These calculated values have been blurred a little, so none is exact

* Al2O3 (space group R-3c), Ni migration by the interstitial mechanism, corundum, charge 0: approximate hybrid DFT (HSE06) migration barrier in all three dimensions 1.58 eV